# Neural-network predictions for real and hypothetical materials

ML-r2SCAN meta-GGA run on monoclinic Eu1 Ge1 Ni1 (space group P21/c) finished: log moment slope with log volume = 0.0
ML-r2SCAN meta-GGA run on Ni9S2Ga (space group P4/mmm) finished: log moment slope with log volume = 3.1
ML-r²SCAN+U run on monoclinic Ni2 O7 Sr4 (space group P21/c) finished: log moment slope with log volume = 0.6
ML-r2SCAN meta-GGA run on orthorhombic C1 Fe2 La2 Sn1 (space group Immm) finished: log moment slope with log volume = 0.9
ML-r2SCAN meta-GGA run on cubic Cr4 Hf1 Mo1 (space group F-43m) finished: log moment slope with log volume = 10.4
ML-r²SCAN+U run on monoclinic Ag6 Ga3 Ni1 Pt2 Zn3 (space group C2) finished: log moment slope with log volume = 2.5
ML-r²SCAN+rVV10 run on NiMnNbS3 (space group P21/m) finished: log moment slope with log volume = 0.4
ML-r²SCAN+U run on sidorenkite (Na3Mn(CO3)(PO4)) finished: log moment slope with log volume = 0.0
ML-r2SCAN meta-GGA run on tetragonal C1 Co1 Re2 Zn1 (space group P4/mmm) finished: log moment slope with log volume = 2.7
ML-r2SCAN meta-GGA run on tetragonal Mo5 P3 (space group I4/mcm) finished: log moment slope with log volume = 6.6
ML-r²SCAN+U run on triclinic F5 Fe1 O1 Zn1 (space group P1) finished: log moment slope with log volume = 0.0
ML-r2SCAN meta-GGA run on La2Fe2Bi2C (space group C222) finished: log moment slope with log volume = 0.7
ML-r²SCAN+U run on CuNi4O6 (space group P-31m) finished: log moment slope with log volume = 0.4
ML-r2SCAN meta-GGA run on FePd4RhP (space group P-3m1) finished: log moment slope with log volume = 0.3
ML-r²SCAN+rVV10 run on cubic Ag1 Co1 Cr4 Te8 (space group F-43m) finished: log moment slope with log volume = 0.6
ML-r2SCAN meta-GGA run on hexagonal Mn1 Pd9 Zn2 (space group P-6) finished: log moment slope with log volume = 0.4
ML-r2SCAN meta-GGA run on tetragonal Co1 Cu1 Ge2 Y1 (space group I-4m2) finished: log moment slope with log volume = 0.8
ML-r2SCAN meta-GGA run on Ta2MnFeIr2Mg2 (space group P-4m2) finished: log moment slope with log volume = 1.3
ML-r2SCAN meta-GGA run on Ba3Cu2Fe2O5S2 (space group I4/mmm) finished: log moment slope with log volume = 0.1
ML-r2SCAN meta-GGA run on orthorhombic Fe3 Ge1 O1 (space group Cmcm) finished: log moment slope with log volume = 0.6
ML-r2SCAN meta-GGA run on CrCo6Hf5 (space group Cmmm) finished: log moment slope with log volume = 1.2
ML-r2SCAN meta-GGA run on monoclinic Cu2 Fe1 Ni1 Zr3 (space group Pc) finished: log moment slope with log volume = 2.8
ML-r²SCAN+U run on tetragonal Cr1 Cu2 O4 (space group I41/amd) finished: log moment slope with log volume = 0.1
ML-r2SCAN meta-GGA run on tetragonal Al4 Cu1 Ni1 (space group P4/mmm) finished: log moment slope with log volume = 2.2
ML-r2SCAN meta-GGA run on Fe4Mn5 (space group I4/mmm) finished: log moment slope with log volume = 0.8
ML-r²SCAN+rVV10 run on monoclinic Ce2 K3 Mg1 S6 (space group C2/m) finished: log moment slope with log volume = 0.3
ML-r2SCAN meta-GGA run on monoclinic Fe3 Mg18 Nb4 Pd4 (space group P2/m) finished: log moment slope with log volume = 1.3
ML-r2SCAN meta-GGA run on tetragonal Cu3 Gd1 O8 Pb2 Sr2 (space group P4/mmm) finished: log moment slope with log volume = 0.1
ML-r2SCAN meta-GGA run on tetragonal Ge2 Mn1 Pd4 (space group I4/mcm) finished: log moment slope with log volume = 0.3
ML-r²SCAN+U run on trigonal Fe2 O5 Tb1 Zn1 (space group P-3) (remark: 4f moments left out) finished: log moment slope with log volume = 0.1
ML-r2SCAN meta-GGA run on Sc2NiPSi (space group P2/m) finished: log moment slope with log volume = 1.1
ML-r2SCAN meta-GGA run on hexagonal Au1 Mn2 (space group P63/mmc) finished: log moment slope with log volume = 0.4